Estimates from a network trained on simulations for real and hypothetical materials

| formula | symmetry | system | theory | remark | result |
|---|---|---|---|---|---|
| MgWO3F2 | Cmcm | Al on Mg's site | ML-HSE06 | further charges may be stable | E(+/0) - E_VBM 4.58 eV |
| In0.1875Al0.8125As0.875Sb0.125/GaAs0.5P0.25Sb0.25 on a (001) Si substrate | - | - | ML-HSE06+SOC | this method failed a lab check | conduction band offset Ec(second layer) − Ec(first layer) 0.27 eV |
| orthorhombic CsPbBi | P212121, #19 | - | ML-r²SCAN | - | electronic dielectric constant 10.0 |
| tetragonal La3Bi17Te15P3 | I4/m, #87 | - | ML-r²SCAN+rVV10 | - | shear modulus μ 12.7 GPa |
| hexagonal La4Zr15Ni2P11 (21-30) | P63mc, #186 | - | ML-r²SCAN | - | surface energy γ 1.59 J m⁻² |
| BaCaGaF7 | P2/c | (001) surface | ML-r²SCAN | - | IP 7.76 eV |
| CsDyGeI6 | P312 | - | ML-r²SCAN+rVV10 | - | effective mass (holes) 9.2 m_e |
| C | P63/mmc | dilute Ba solute | ML-r²SCAN+rVV10 | - | E_sol relative to the pure solute element 7.61 eV |
| In2Si2O7(110)/SrBi2Ta2O9(100) junction | - | - | ML-r²SCAN+rVV10 with HSE06 band edges | - | valence band offset Ev(film) − Ev(substrate) -0.75 eV |
| MgHfSn | P4/nmm | - | ML-r²SCAN | - | plasma frequency 3.49 eV |
| amorphous As66Sc34 oxide | - | - | ML-r²SCAN | a learned potential made the glass | ΔEf -2.41 eV/atom |
| Gd8Sn3O8 | C2/m | neutral O vacancy, O-rich | ML-GGA-PBEsol | - | energy of formation 6.16 eV |
| ZrCoBi(110)/YScO3(100) junction | - | - | ML-r²SCAN+rVV10 with HSE06 band edges | - | valence band offset Ev(film) − Ev(substrate) 3.42 eV |
| LuTaO4 | P2/c | interstitial Lu, in the growth that favours it most | ML-r²SCAN with HSE06 band edges | further charges may be stable | formation energy ΔEf with the Fermi level at the center of the bandgap 2.45 eV |
| glassy B79Hf14Nb7 | - | - | ML-r²SCAN | a learned potential made the glass; the modulus is about 15% above a fully relaxed glass's | elastic modulus 251 GPa |
| orthorhombic strontium hafnium sulfide | Pnma, #62 | - | ML-r²SCAN+rVV10 | without LO-TO splitting | highest Γ-point phonon frequency 414 cm⁻¹ |